Machine-learning estimates, not calculations

| crystal | space group | case | theory | result |
|---|---|---|---|---|
| cubic CeO2 | - | nearest-neighbor Be_i–C_i pair | ML-estimated hybrid DFT (HSE06) | pair binding energy for (Be_i-C_i)^2+ from Be_i^2+ + C_i^0 (isolated defects minus complex) 0.91 eV |
| As1 Ga1 | - | nearest-neighbor H_i–H_i pair | surrogate hybrid DFT (HSE06) | pair binding energy for E_F at midgap (isolated defects minus complex) 1.43 eV |
| 4H-SiC | - | nearest-neighbor Zn_C–O_i pair | estimated hybrid DFT (HSE06) | pair binding energy for (Zn_C-O_i)^0 from Zn_C^0 + O_i^0 (isolated defects minus complex) 1.6 eV |
| c-In2O3 | - | nearest-neighbor Al_In–Sc_In pair | ML-estimated hybrid DFT (HSE06) | pair binding energy for E_F at the CBM (isolated defects minus complex) -0.02 eV |
| O1 Zn1 | - | P on the O site adjacent to an interstitial vanadium atom | surrogate hybrid DFT (HSE06) | pair binding energy for (P_O-vanadium_i)^0 from P_O^1- + vanadium_i^1+ (isolated defects minus complex) 1.08 eV |
| Al1 N1 | - | nearest-neighbor Cl_N–Zr_Al pair | ML-predicted hybrid DFT (HSE06) | pair binding energy for E_F at the VBM (isolated defects minus complex) -1.13 eV |
| CaF2 | Fm-3m | Cl on F's site next to Ga on Ca's site | ML-estimated hybrid DFT (HSE06) | pair binding energy for (Cl_F-Ga_Ca)^3+ from Cl_F^2+ + Ga_Ca^1+ (isolated defects minus complex) 0.05 eV |
| antiferrodistortive SrTiO3 | - | nearest-neighbor F_O–Mo_Ti pair | ML-hybrid DFT (HSE06) | pair binding energy for (F_O-Mo_Ti)^1+ from F_O^1+ + Mo_Ti^0 (isolated defects minus complex) -0.1 eV |
| β-Ga2O3 | C2/m | nearest-neighbor Ca_Ga–W_Ga pair | ML-estimated hybrid DFT (HSE06) | pair binding energy for (Ca_Ga-W_Ga)^1- from Ca_Ga^1- + W_Ga^0 (isolated defects minus complex) 0.09 eV |
| zinc-blende ZnS | F-43m | nearest-neighbor Li_Zn–Ti_Zn pair | surrogate hybrid DFT (HSE06) | pair binding energy for (Li_Zn-Ti_Zn)^1- from Li_Zn^1- + Ti_Zn^0 (isolated defects minus complex) 0.05 eV |
| h-BN | P63/mmc | nearest-neighbor Al_B–Ca_B pair | estimated hybrid DFT (HSE06) | pair binding energy for (Al_B-Ca_B)^1- from Al_B^0 + Ca_B^1- (isolated defects minus complex) 0.3 eV |
| molybdenite (MoS2) | P63/mmc | nearest-neighbor N_S–V_Mo pair | ML-estimated hybrid DFT (HSE06) | pair binding energy for (N_S-V_Mo)^0 from N_S^0 + V_Mo^0 (isolated defects minus complex) 0.45 eV |
| hexagonal La2O3 | P-3m1 | nearest-neighbor W_La–O_i pair | ML-predicted hybrid DFT (HSE06) | pair binding energy for (W_La-O_i)^0 from W_La^2+ + O_i^2- (isolated defects minus complex) 1.21 eV |
| alpha-quartz SiO2 | - | nearest-neighbor B_Si–Se_O pair | surrogate hybrid DFT (HSE06) | pair binding energy for (B_Si-Se_O)^3+ from B_Si^1+ + Se_O^2+ (isolated defects minus complex) 3.87 eV |
| argutite (GeO2) | - | nearest-neighbor Fe_i–N_i pair | ML-estimated hybrid DFT (HSE06) | pair binding energy for (Fe_i-N_i)^0 from Fe_i^1+ + N_i^1- (isolated defects minus complex) 1.54 eV |
| Ga1 Sb1 | - | nearest-neighbor As_Ga–In_Ga pair | estimated hybrid DFT (HSE06) | pair binding energy for (As_Ga-In_Ga)^1+ from As_Ga^1+ + In_Ga^0 (isolated defects minus complex) 0.05 eV |
| Se1 Zn1 | - | nearest-neighbor Mn_Zn–Mn_Zn pair | ML-predicted hybrid DFT (HSE06) | pair binding energy for (Mn_Zn-Mn_Zn)^1- from Mn_Zn^1- + Mn_Zn^0 (isolated defects minus complex) 0.33 eV |
| zinc-blende GaP | F-43m | Se on P's site next to interstitial F | ML-hybrid DFT (HSE06) | pair binding energy for E_F at the VBM (isolated defects minus complex) -0.29 eV |
| Ga1 N1 | - | nearest-neighbor Na_Ga–Be_i pair | ML-hybrid DFT (HSE06) | pair binding energy for neutral pair from neutral constituents (isolated defects minus complex) 7.76 eV |
| Si | - | interstitial Li atom adjacent to an interstitial vanadium atom | ML-estimated hybrid DFT (HSE06) | pair binding energy for neutral pair from neutral constituents (isolated defects minus complex) 0.65 eV |
| monoclinic HfO2 | P21/c | nearest-neighbor Na_Hf–Ta_Hf pair | surrogate hybrid DFT (HSE06) | pair binding energy for neutral pair from neutral constituents (isolated defects minus complex) 4.07 eV |
| Si2N2O | Cmc21 | vacancy of N next to interstitial H | ML-hybrid DFT (HSE06) | pair binding energy for (V_N-H_i)^2+ from V_N^1+ + H_i^1+ (isolated defects minus complex) 0.3 eV |
| beta-Si3N4 | P63/m | Nb on Si's site next to O on N's site | estimated hybrid DFT (HSE06) | pair binding energy for (Nb_Si-O_N)^1- from Nb_Si^0 + O_N^1- (isolated defects minus complex) 1.48 eV |
| Ge | - | nearest-neighbor Be_Ge–Cl_i pair | ML-predicted hybrid DFT (HSE06) | pair binding energy for E_F at midgap (isolated defects minus complex) 1.2 eV |
| zinc-blende InP | F-43m | Mg on In's site next to Mo on In's site | ML-predicted hybrid DFT (HSE06) | pair binding energy for (Mg_In-Mo_In)^0 from Mg_In^1- + Mo_In^1+ (isolated defects minus complex) 0.31 eV |
| Mg1 O1 | - | nearest-neighbor Sb_Mg–Sn_Mg pair | surrogate hybrid DFT (HSE06) | pair binding energy for E_F at the VBM (isolated defects minus complex) -4.55 eV |
| Ga1 In1 O4 Zn1 | P2/m | nearest-neighbor Y_In–Be_i pair, ordered alloy phase | ML-predicted hybrid DFT (HSE06) | pair binding energy for (Y_In-Be_i)^2+ from Y_In^0 + Be_i^2+ (isolated defects minus complex) 0.16 eV |
| Hf1 O4 Zr1 | Pc | nearest-neighbor Mg_Zr–S_O pair, ordered alloy phase | surrogate hybrid DFT (HSE06) | pair binding energy for (Mg_Zr-S_O)^4+ from Mg_Zr^0 + S_O^4+ (isolated defects minus complex) 4.1 eV |
| cubic diamond (C) | - | nearest-neighbor Ag_C–Al_C pair | ML-hybrid DFT (HSE06) | pair binding energy for (Ag_C-Al_C)^2- from Ag_C^1- + Al_C^1- (isolated defects minus complex) 2.09 eV |
| CuAu-I ordered InGaAs2 | P-4m2 | N on As's site next to Zn on Ga's site, an ordered alloy | ML-estimated hybrid DFT (HSE06) | pair binding energy for (N_As-Zn_Ga)^1- from N_As^0 + Zn_Ga^1- (isolated defects minus complex) 0.21 eV |
| Al1 As1 | - | nearest-neighbor V_Al–Ni_i pair | surrogate hybrid DFT (HSE06) | pair binding energy for (V_Al-Ni_i)^3- from V_Al^3- + Ni_i^0 (isolated defects minus complex) 0.79 eV |
| Cd1 Te1 | - | nearest-neighbor Ca_Cd–Na_Cd pair | estimated hybrid DFT (HSE06) | pair binding energy for (Ca_Cd-Na_Cd)^1- from Ca_Cd^0 + Na_Cd^1- (isolated defects minus complex) -0.01 eV |